Machine-learning estimates, not calculations

P4/mbm Nb3B2(100) on C2/m Y2Si2O7(110) / ML-r2SCAN+rVV10 (remark: this method failed a lab check: work of separation) / work of separation 1.77 J/m²
LiGa(110) (Fd-3m)/LaTaO4(100) (P21/c) / ML-r2SCAN+rVV10 (remark: this method failed a lab check: work of separation) / work of separation 0.96 J/m²